Crystal & Space group & Functional & Result \\
\hline
Ca2CuMg2Sb3 & P4/mmm & ML-r²SCAN+rVV10 & reflectance (633 nm) 38.0 % \\
Na$_6$S$_2$F & C2/m, No. 12 & ML-r2SCAN meta-GGA & reflectance (650 nm) 15.9 % \\